Machine-learning estimates, not calculations

Crystal, Space group, Case, Method, Remark, Result
zinc-blende cadmium telluride, "F-43m, cubic", "Re hopping between interstitial positions, doubly positive", ML-r²SCAN, -, migration barrier 0.93 eV
orthorhombic hafnium oxide, "Pca21, orthorhombic", B atom occupying a Hf lattice site complexed with a Ta atom occupying a Hf lattice site, ML-HSE, shallow levels aren't counted, transition level above valence band (0/-1) 4.92 eV